Machine-learning estimates for materials that may not exist (not simulated directly)

[ML-r²SCAN+rVV10] rhombohedral Sc2SF4 (10-17) surface (space group R-3m): ionization energy = 6.49 eV
[ML-HSE06] monoclinic ordered BeSiAs0.5P1.5 (space group C2), substitutional Ir on the Be site (remark: further charges may be stable): transition level above valence band (0/-1) = 1.52 eV